Estimated by a model fitted to DFT

Calculations on the Ge-Na pair (Ge_Ga–Na_i) in alpha-GaN with surrogate DFT-HSE06 (remark: shallow levels aren't counted) yield a transition level above valence band (+2/0) of 3.14 eV.